Neural-network predictions for known or invented materials

When tetragonal Fe-Pt-Cu compound Fe2Pt9Cu (#123) is calculated with ML-r2SCAN, the fractional change in magnetic moment per fractional change in volume is 0.5.

When monoclinic zinc gallium copper silicide Zn3Ga3Cu9Si (#9) is calculated with ML-r2SCAN, the fractional change in magnetic moment per fractional change in volume is 1.2.

We ran ML-r2SCAN on cubic Sc-Cu-Ag compound ScCu4Ag (#216) and found that its fractional change in magnetic moment per fractional change in volume is 1.4.

When N6FeIr (P4/m) is calculated with ML-r2SCAN, the fractional change in magnetic moment per fractional change in volume is 1.6.

When orthorhombic europium titanium oxide Eu3TiO6 (#36) is calculated with ML-r2SCAN+rVV10, the fractional change in magnetic moment per fractional change in volume is 0.1.

When hexagonal Mo-Ni compound MoNi5 (#189) is calculated with ML-r2SCAN, the fractional change in magnetic moment per fractional change in volume is 6.7.

When ZrTaCu2Ge4 (P4mm) is calculated with ML-r2SCAN, the fractional change in magnetic moment per fractional change in volume is 1.5.

We ran ML-r2SCAN on hexagonal Er-Ru-Ti compound ErRu3Ti2 (#191) (remark: 4f moments left out) and found that its fractional change in magnetic moment per fractional change in volume is 5.6.

When CrP (F-43m) is calculated with ML-r2SCAN, the fractional change in magnetic moment per fractional change in volume is 1.0.

When Sc4Cr3Co3S4 (P-42m) is calculated with ML-r2SCAN, the fractional change in magnetic moment per fractional change in volume is 1.5.

We ran ML-r2SCAN+U on rhombohedral In4CoSn2Ru2O14 (#148) and found that its fractional change in magnetic moment per fractional change in volume is 0.2.

We ran ML-r2SCAN+U on GeV2S4F2 (Pnma) and found that its fractional change in magnetic moment per fractional change in volume is 0.2.